Estimates for ideal, clean interfaces

Bi2O3(010) on top of tetragonal HfO2(101) / ML-predicted r2SCAN+rVV10 / W_sep 0.62 J/m²
Re(10-10) on top of La2O2S(0001) / ML-predicted r2SCAN+rVV10 (remark: this method failed a lab check: work of separation) / W_sep 1.37 J/m²
P21/c TaON(100) on Pnnm FeP2(010) / ML-predicted r2SCAN+rVV10 / W_sep 2.26 J/m²
ScB12(111) on top of RuO2(101) / ML-predicted r2SCAN+rVV10 / W_sep 3.87 J/m²
Pt2Si(112) on top of Ru(10-10) / ML-predicted r2SCAN+rVV10 / W_sep 4.73 J/m²
V2GaC(10-10) on top of CdSiAs2(101) / ML-predicted r2SCAN+rVV10 (remark: this method failed a lab check: work of separation) / W_sep 1.33 J/m²
TiAlN2(001) [rock salt (100)] on top of Pr2O2S(0001) / ML-predicted r2SCAN+rVV10 (remark: this method failed a lab check: work of separation) / W_sep 1.4 J/m²
DyH2(111) on top of LiC(101) / ML-predicted r2SCAN+rVV10 (remark: this method failed a lab check: work of separation) / W_sep 0.78 J/m²
Pnma PdGe(101) on Cmmm Ta5B6(010) / ML-predicted r2SCAN+rVV10 / W_sep 3.41 J/m²
Fddd Sc2S3(001) on Immm K2PtS2(001) / ML-predicted r2SCAN+rVV10 / W_sep 0.52 J/m²
CaZnF4(001) on top of triclinic HfZrO4(001) [baddeleyite (001)] / ML-predicted r2SCAN+rVV10 / W_sep 2.21 J/m²
HfSi2(021) on top of Zr5Al3C(10-10) / ML-predicted r2SCAN+rVV10 / W_sep 3.19 J/m²
P63/mmc Sr(10-11) on P-3m1 CaCd2P2(10-11) / ML-predicted r2SCAN+rVV10 (remark: this method failed a lab check: work of separation) / W_sep 1.48 J/m²
Al(111)/PtSi(011) stack / ML-predicted r2SCAN+rVV10 (remark: this method has passed no lab check, and failed one on pairs that react) / W_sep 2.13 J/m²
Fm-3m VH2(110) on I4/mmm TiAl3(101) / ML-predicted r2SCAN+rVV10 / W_sep 2.87 J/m²
Ni3B(011) on top of ErMg(100) / ML-predicted r2SCAN+rVV10 / W_sep 4.03 J/m²